Estimated by a model fitted to DFT

barium oxide (100)/La4Ti3O12(10-14) stack by estimated r2SCAN+rVV10 → work of separation 0.8 J/m²